Machine-learning estimates, not calculations

Compound, Functional, Remark, Work of separation [J/m²]
Fm-3m LaBi(100) on I4/mmm Ba2ZnN2(001), estimated r2SCAN+rVV10, this method failed a lab check: work of separation, 0.65
ZrGe(110) on top of Ba₂NF(10-14), estimated r2SCAN+rVV10, this method failed a lab check: work of separation, 1.39
Mo₂B(001) on top of CrB₄(101), estimated r2SCAN+rVV10, -, 5.39
Ta(111) on top of Cs₂GeF₆(111), estimated r2SCAN+rVV10, this method failed a lab check: work of separation, 0.84